Surrogate-model predictions

Pt(111) on ZrO2(111) (baddeleyite structure) | surrogate r2SCAN+rVV10 (remark: this method failed a lab check: a work of adhesion's change between two substrates) | separation work 1.2 J/m²
Pm-3m RuAl(111) on Pm-3m NiAl(111) | surrogate r2SCAN+rVV10 | ideal work of separation (W_sep) 6.7 J/m²
Cmcm FeAl6(001) on I4/mmm Pt2Si(101) | surrogate r2SCAN+rVV10 | ideal work of separation (W_sep) 3 J/m²
Pnma Cr3C(001)/P-31c Ti3O(10-10) stack | surrogate r2SCAN+rVV10 | ideal work of separation (W_sep) 4.9 J/m²
Fm-3m Cu(111) on R-3 CaPtF6(11-20) | surrogate r2SCAN+rVV10 (remark: this method failed a lab check: work of separation) | ideal work of separation (W_sep) 1 J/m²
P4/mmm NbIr(110)/I4_1/amd WB(001) stack | surrogate r2SCAN+rVV10 | ideal work of separation (W_sep) 5.3 J/m²
Fd-3m ZrMo2(100) on Pnma ZrPtGe(100) | surrogate r2SCAN+rVV10 | ideal work of separation (W_sep) 4 J/m²
P6_3/mmc Tc(0001)/I4/mcm Mo5Ge3(110) stack | surrogate r2SCAN+rVV10 | ideal work of separation (W_sep) 4.8 J/m²
Ga(010)–LaScO3(001) interface | surrogate r2SCAN+rVV10 (remark: this method failed a lab check: a work of adhesion's change between two substrates) | separation work 1.1 J/m²
I4/mmm Y2BiO2(103) on I4/mmm MoSi2(001) | surrogate r2SCAN+rVV10 | ideal work of separation (W_sep) 1.6 J/m²
Pnnm Bi2O2S(021)/Fm-3m CdO(100) stack | surrogate r2SCAN+rVV10 | ideal work of separation (W_sep) 0.6 J/m²
Al(111)–NiSi(111) interface | surrogate r2SCAN+rVV10 (remark: this method has passed no lab check, and failed one on pairs that react) | separation work 2.7 J/m²